Estimated by a model fitted to DFT

ML-estimated r2SCAN+rVV10 run on TaP(103) (I4_1md) with an InTe(111) (Fm-3m) overlayer finished: ideal work of separation (W_sep) = 1.2 J/m2
ML-estimated r2SCAN+rVV10 run on Mo(110) (Im-3m) with a Nb5Te4(100) (I4/m) overlayer finished: ideal work of separation (W_sep) = 1.58 J/m2
ML-estimated r2SCAN+rVV10 run on CaGe2O5(010) (P-1) with an InNbO4(010) (P2/c) overlayer finished: ideal work of separation (W_sep) = 1.12 J/m2
ML-estimated r2SCAN+rVV10 run on RuO2(101) (P4_2/mnm) with a ZrB2(11-20) (P6/mmm) overlayer finished: ideal work of separation (W_sep) = 3.91 J/m2
ML-estimated r2SCAN+rVV10 run on ZnCr2O4(100) (Fd-3m) with a V(100) (Im-3m) overlayer (remark: this method failed a lab check: work of separation) finished: ideal work of separation (W_sep) = 3.71 J/m2
ML-estimated r2SCAN+rVV10 run on Se(10-10) (P3_121) with a P2O5(100) (Pnma) overlayer finished: ideal work of separation (W_sep) = 0.15 J/m2
ML-estimated r2SCAN+rVV10 run on NaScO2(0001) (R-3m) with a MoO2(101) (P4_2/mnm) overlayer (remark: this method failed a lab check: work of separation) finished: ideal work of separation (W_sep) = 0.69 J/m2
ML-estimated r2SCAN+rVV10 run on Pm-3m NdCd(111) on P42/mnm MoO2(101) finished: ideal work of separation (W_sep) = 3.26 J/m2